Machine-learning estimates, not calculations

{"formula": "hexagonal LiPd(10-10)/tetragonal TiH2(101) interface", "xc": "ML-r²SCAN+rVV10", "work of separation per unit area [J/m2]": 2.6}
{"formula": "cubic LaCd(111)/cubic ZrW2(111) interface", "xc": "ML-r²SCAN+rVV10", "work of separation per unit area [J/m2]": 3.7}
{"formula": "TiSi2(001) [Cmcm]/orthorhombic K2PtS2(011) interface", "xc": "ML-r²SCAN+rVV10", "remark": "this method failed a lab check: work of separation", "work of separation per unit area [J/m2]": 0.5}
{"formula": "P212121 KAs(001) on Pnma Ca2Si(100)", "xc": "ML-r²SCAN+rVV10", "work of separation per unit area [J/m2]": 0.7}